Estimated by a model fitted to DFT

* TiAl3 (101)/Tc (10-11): ML-r²SCAN+rVV10 work of separation W_sep 4.53 J/m2
* Pm-3m ScRh3(100) on P4/mbm V3B2(201): ML-r²SCAN+rVV10 work of separation W_sep 5.59 J/m2
* HoAs (100)/Os (10-10): ML-r²SCAN+rVV10 work of separation W_sep 2.92 J/m2
* Sn (100)/CuInO2 (01-12): ML-r²SCAN+rVV10 (remark: this method failed a lab check: work of separation) work of separation W_sep 1.02 J/m2
* YRh2 (111)/NdMg2 (111): ML-r²SCAN+rVV10 work of separation W_sep 2.92 J/m2
* SrPd2 (100)/Bi2Al4O9 (100): ML-r²SCAN+rVV10 (remark: this method failed a lab check: work of separation) work of separation W_sep 2.16 J/m2
* P63/mmc Ti3AlC2(0001) on P63/mmc Ru(10-10): ML-r²SCAN+rVV10 work of separation W_sep 5.53 J/m2
* SrAg5 (10-10)/CaGa4O7 (100): ML-r²SCAN+rVV10 (remark: this method failed a lab check: work of separation) work of separation W_sep 2.16 J/m2